Surrogate-model predictions

{"compound": "hexagonal ZrB₂(10-11) on B2 ErMg(111)", "method": "surrogate r2SCAN+rVV10", "work of separation [J/m²]": 3.01}
{"compound": "tetragonal ThOTe(001) on tetragonal MgF₂(100)", "method": "surrogate r2SCAN+rVV10", "work of separation [J/m²]": 0.2}